Compound; Symmetry; System; Method; Remark; Result
orthorhombic ZnLu₂O₄; #44; at 300 K; ML-r²SCAN+U; -; isotopically pure lattice thermal conductivity 9 W/(m K)
O-terminated diamond(110)/LaZn₅ interface; -; -; ML-r²SCAN with HSE06 band edges; this method failed a lab check; electron barrier 3.6 eV
hexagonal Ti(0001) on top of rock-salt LiF(100); -; -; ML-r²SCAN+rVV10; this method failed a lab check; work of separation 0.6 J/m²
rhombohedral CrZrHf₁₄Si₂B; #166; -; ML-r2SCAN; -; resistivity at 300 K 154 μΩ cm